Estimates, from a fitted model

ML-estimated volume per atom [Å³]:
Mn$_2$Na$_3$O$_6$Rh: 10.59
Rb$_6$Mo$_{10}$O$_{33}$: 16.96
Ni$_{0.61}$Cu$_{0.39}$Al$_2$O$_4$: 9.36
K2AgCrF6: 15.26
Rb$_2$AgVF$_6$ (space group R$\bar{3}$m, No. 166): 16.08
KBS$_3$: 22.4
Cd4AlN3O (space group Pbca): 14.05
Ba$_7$Li$_2$As$_{12}$Pb$_2$O$_{40}$: 15.06
KHoZnWO$_6$: 12.56
SbH$_4$C$_2$SO$_8$: 11.35
CdCuSeF: 16.64
AsH5AuN5IO: 13.81
SmAg3O5Li9H2 (space group Fmm2, orthorhombic): 11.14
BaCuPS4F (space group P212121): 21.3
Sr$_2$NiGe$_2$O$_7$: 14.71
Rb$_2$HfBr$_6$: 33.9
Na$_2$MnSi: 22.7
C$_5$H$_8$CuIN$_2$ (space group C2/m, No. 12): 11.57
SrSbAg5: 21.5
SrMg2P2: 23.2
PrCuSbO: 19.11
KAl$_{0.21}$Te$_{1.79}$O$_6$: 14.32
RbTaMoO$_6$: 15.82
BaGe$_2$Os$_2$: 20.9
H$_4$BiC$_6$S$_2$: 13.94
Y$_{1.63}$Ce$_{0.37}$Si$_3$N$_4$O$_3$: 12.49
CaC$_4$S$_4$N$_{1.6}$O$_{0.4}$Cl$_2$F$_4$: 18.90
Co$_6$Sn$_6$V: 16.06
CdIn$_2$RuN$_4$: 13.44
V7H8BrNO3 (space group P-1): 9.56
Ba4Ge20Pt3: 22.5
P$_6$BaO$_{11}$: 15.14